Predictions of a model fitted to DFT for known or invented materials

Task: estimate the ML-r2SCAN meta-GGA result for the (101) surface plane of strontium chloride hydroxide (Sr(OH)Cl) (Pnma) (from the bulk band edges).
Answer: electron affinity 1.30 eV

Q: What does ML-HSE06 hybrid DFT give for the (110) surface of Cu3VSe4 (P-43m) (from the bulk band edges)?
A: The electron affinity is 3.28 eV.

Task: estimate the ML-HSE06 hybrid DFT result for the (100) surface plane of aluminium metaphosphate (AlP3O9) (P4_2/mnm) (from the bulk band edges).
Answer: electron affinity 2.83 eV

Task: estimate the ML-HSE06 hybrid DFT result for the (11-20) surface plane of LaP3Zn3 (P6_3/m) (from the bulk band edges).
Answer: electron affinity 3.35 eV

Task: estimate the ML-HSE06 hybrid DFT result for the (0001) surface plane of K2O8V2Zr (R-3m) (from the bulk band edges).
Answer: electron affinity 2.09 eV

Task: estimate the ML-r2SCAN meta-GGA result for the (101) surface of CsH3Se2O6 (P21/c) (from the bulk band edges).
Answer: electron affinity 1.76 eV

Task: estimate the ML-r²SCAN+rVV10 result for the (100) surface plane of As4Be2SiSn (I-4) (from the bulk band edges).
Answer: electron affinity 4.27 eV

Task: estimate the ML-HSE06 hybrid DFT result for the (10-1) surface plane of As3Ba2Co3O14 (P2_1/m) (from the bulk band edges).
Answer: electron affinity 4.69 eV